Machine-learning estimates, not calculations

surrogate r2SCAN meta-GGA run on AlAs (F-43m), O_{i} migration, zinc-blende, q = 0 finished: migration barrier = 2.09 eV
surrogate HSE06 hybrid DFT run on Al5Y3O12 (Ia-3d), C_{i} migration, garnet, q = 0 finished: migration barrier = 1.42 eV
ML-predicted HSE06 hybrid DFT run on zincblende BAs, defect pair of carbon at the arsenic position and gallium at the boron position (C_{As}–Ga_{B}) finished: Eb (energy released on pairing) for C_{As}^- + Ga_{B}^0 ⇌ (C_{As}-Ga_{B})^- = 0.46 eV
estimated HSE06 hybrid DFT run on beta-Ga2O3, defect pair of a missing oxygen atom and the manganese interstitial (V_{O}–Mn_{i}) finished: Eb (energy released on pairing) for V_{O}^2+ + Mn_{i}^+ ⇌ (V_{O}-Mn_{i})^3+ = -0.18 eV
ML-predicted HSE06 hybrid DFT run on rocksalt MgO, defect pair of lithium at the magnesium position and the nitrogen interstitial (Li_{Mg}–N_{i}) finished: Eb (energy released on pairing) for Li_{Mg}^- + N_{i}^+ ⇌ (Li_{Mg}-N_{i})^0 = 1.19 eV
ML-estimated r2SCAN meta-GGA run on Sc2O3 (Ia-3), B_{i} migration, bixbyite, q = -1 finished: migration barrier = 2.03 eV
ML-predicted HSE06 hybrid DFT run on ferroelectric orthorhombic HfO2, defect pair of copper at the hafnium position and the hydrogen interstitial (Cu_{Hf}–H_{i}) finished: Eb (energy released on pairing) for Cu_{Hf}^2- + H_{i}^+ ⇌ (Cu_{Hf}-H_{i})^- = 1.18 eV
ML-predicted HSE06 hybrid DFT run on w-AlN, defect pair of tin at the aluminum position and tellurium at the nitrogen position (Sn_{Al}–Te_{N}) finished: Eb (energy released on pairing) for EF at midgap = -0.56 eV
surrogate HSE06 hybrid DFT run on 4H-SiC, defect pair of bismuth at the silicon position and titanium at the carbon position (Bi_{Si}–Ti_{C}) finished: Eb (energy released on pairing) for EF at midgap = 0.59 eV
ML-HSE06 hybrid DFT run on InP (F-43m), migration of the Se_{P}–V_{P} pair, zinc-blende, q = -2 finished: migration barrier = 2.42 eV
estimated r2SCAN meta-GGA run on HfZrO4 (Pc), Cu migration by the interstitial mechanism, ordered ferroelectric, charge +1 finished: migration barrier = 1.14 eV
ML-predicted HSE06 hybrid DFT run on wurtzite ZnO (P63mc), defect pair of hafnium at the zinc position and titanium at the zinc position (Hf_{Zn}–Ti_{Zn}) (remark: shallow levels aren't counted) finished: trap depth Ec − Et (4+/3+) = 1.06 eV
ML-estimated HSE06 hybrid DFT run on GaSb (F-43m), Be_{i} migration, zinc-blende, q = 0 finished: migration barrier = 0.69 eV
estimated HSE06 hybrid DFT run on alpha-Al2O3 (R-3c), defect pair of carbon at the aluminum position and the cobalt interstitial (C_{Al}–Co_{i}) (remark: shallow levels aren't counted) finished: trap level Et − Ev (0/2−) = 5.57 eV
estimated HSE06 hybrid DFT run on alpha-quartz GeO2 (P3121), Ca on Ge's site next to N on O's site (remark: shallow levels aren't counted) finished: trap level Et − Ev (2+/+) = 1.71 eV
surrogate HSE06 hybrid DFT run on cubic Y2O3 (Ia-3), Lu on Y's site next to Mn on Y's site (remark: shallow levels aren't counted) finished: trap depth Ec − Et (0/−) = 3.15 eV
ML-estimated HSE06 hybrid DFT run on zincblende GaAs, defect pair of indium at the gallium position and the fluorine interstitial (In_{Ga}–F_{i}) (remark: shallow levels aren't counted) finished: trap level Et − Ev (+/−) = 0.17 eV
estimated HSE06 hybrid DFT run on diamond cubic Si (Fd-3m), defect pair of a substitutional carbon dopant and a substitutional palladium dopant (C_{Si}–Pd_{Si}) finished: Eb (energy released on pairing) for neutral pair from neutral constituents = 0.62 eV
ML-HSE06 hybrid DFT run on bixbyite In2O3 (Ia-3), interstitial C next to interstitial O finished: Eb (energy released on pairing) for C_{i}^4+ + O_{i}^0 ⇌ (C_{i}-O_{i})^4+ = 0.74 eV
ML-estimated HSE06 hybrid DFT run on monoclinic ZrO2, defect pair of carbon at the oxygen position and a native oxygen interstitial (C_{O}–O_{i}) (remark: shallow levels aren't counted) finished: trap level Et − Ev (0/2−) = 3.73 eV
ML-predicted HSE06 hybrid DFT run on 2H-MoS2, defect pair of aluminum at the molybdenum position and niobium at the molybdenum position (Al_{Mo}–Nb_{Mo}) finished: Eb (energy released on pairing) for Al_{Mo}^- + Nb_{Mo}^- + h⁺ ⇌ (Al_{Mo}-Nb_{Mo})^- = -0.09 eV
ML-estimated r2SCAN meta-GGA run on La2O3 (P-3m1), Ta_{i} migration, hexagonal, q = +3 finished: migration barrier = 1.92 eV
ML-HSE06 hybrid DFT run on cubic diamond (C), defect pair of a substitutional beryllium dopant and the iron interstitial (Be_{C}–Fe_{i}) finished: Eb (energy released on pairing) for EF at midgap = 3.79 eV
surrogate HSE06 hybrid DFT run on zinc-blende GaP (F-43m), Cd on Ga's site next to Hf on Ga's site finished: Eb (energy released on pairing) for neutral pair from neutral constituents = 2.63 eV